{"compound": "orthorhombic BaZnOS (010)/cubic Si (100) stack", "method": "ML-r2SCAN+rVV10 with HSE06 band edges", "Ev(BaZnOS) - Ev(Si) [eV]": -2.06}
{"compound": "SrNbON2", "space_group": "C2/m", "method": "ML-r²SCAN", "electron effective mass [mₑ]": 1.48}
{"compound": "Mg4Zr3N7", "space_group": "R3", "system": "(2-1-13) surface", "method": "ML-r²SCAN", "r2SCAN Ead(CO) [eV]": -1.82}
{"compound": "magnesium diarsenate", "space_group": "C2/m", "method": "ML-HSE06", "high-frequency dielectric constant ε∞": 2.90}
{"compound": "Ca2NiGa", "space_group": "R3m", "system": "neutral Ni vacancy, nickel-rich environment", "method": "ML-r²SCAN", "ΔEf [eV]": 0.55}
{"compound": "NaRu2O4F2", "space_group": "P42/mnm", "method": "ML-r²SCAN", "ΔHf [eV/atom]": -1.57}
{"compound": "Sc in Al at 550 K", "method": "ML-r²SCAN", "ΔG_seg at grain boundaries [eV]": -0.38}
{"compound": "ordered Mg0.75Cd0.25Se", "space_group": "P-43m", "method": "ML-HSE06", "high-frequency dielectric constant ε∞": 4.61}
{"compound": "pyrochlore Hg2Ni2OF6", "system": "(110)-oriented surface, from the bulk band edges", "method": "ML-r2SCAN+U", "VBM depth below vacuum [eV]": 6.72}
{"compound": "Cr (110) bonded to NaTaO3 (120) (orthorhombic perovskite type)", "method": "ML-r2SCAN+rVV10", "remark": "this method failed a lab check", "ideal work of separation (W_sep) [J/m²]": 1.66}
{"compound": "SrSc2CrMoF13", "space_group": "P1", "method": "ML-r2SCAN+U", "shear modulus G [GPa]": 21.6}
{"compound": "ordered Sr0.8Ca0.2O", "space_group": "P3m1", "method": "ML-HSE06", "high-frequency dielectric constant ε∞": 3.27}
{"compound": "ZrNi5", "space_group": "P6/mmm", "system": "(11-21)-oriented surface", "method": "ML-r²SCAN", "WF [eV]": 4.47}
{"compound": "Rh3Sn", "space_group": "Pm-3m", "system": "(111)-oriented surface", "method": "ML-RPBE", "E_ads(N) from RPBE [eV]": 0.12}
{"compound": "amorphous La62Ni38 oxynitride with 44% N", "method": "ML-r2SCAN+rVV10", "remark": "a learned potential made the glass", "Young's modulus [GPa]": 75}
{"compound": "MgMnCoMo2O12", "space_group": "P-1", "method": "ML-r²SCAN", "shear modulus G [GPa]": 27.0}
{"compound": "V12Ga5", "space_group": "R32", "system": "(0001)-oriented surface", "method": "ML-r²SCAN", "surface energy [J/m²]": 2.23}
{"compound": "Ca6AlAu2Pt", "space_group": "R3", "method": "ML-r²SCAN", "unscreened plasma frequency [eV]": 2.34}
{"compound": "scandium zirconate", "space_group": "P2/c", "method": "ML-r²SCAN", "high-frequency dielectric constant ε∞": 4.66}
{"compound": "Sr14Cu7BiRh7Au", "space_group": "Cm", "system": "(010)-oriented surface", "method": "ML-r2SCAN+rVV10", "WF [eV]": 2.69}
{"compound": "a-HfSiO4–W3Cr interface", "method": "ML-r²SCAN", "remark": "a learned potential made the glass", "W_sep (unrelaxed) [J/m²]": 1.85}
{"compound": "β-AlGaO3/β-Ga2O3 heterojunction, pseudomorphic on β-Al1.25Ga0.75O3(001)", "method": "an ML model of a dielectric-dependent hybrid+SOC", "remark": "this method failed a lab check", "Ev(β-AlGaO3) - Ev(β-Ga2O3) [eV]": -0.12}
{"compound": "PtPb2Se3O3", "space_group": "Pmn21", "method": "ML-r²SCAN", "static relative permittivity": 31.2}
{"compound": "Y3AlS6", "space_group": "Cmc21", "method": "ML-r2SCAN+rVV10", "estimated band-gap energy [eV]": 2.63}